NiCo3P4 [I-42m]; ML-r2SCAN; C33: 293 GPa
K4AgBr3 [Cmmm]; ML-r2SCAN+rVV10; hole mass parallel to the c-axis: 1.53 m_0
InScVI₆ [P-31c, #163]; ML-HSE06; estimated direct band gap: 2.17 eV
Mn2Zn2Rh7 [C2/m]; ML-r2SCAN; reflectivity (450 nm): 65.3 %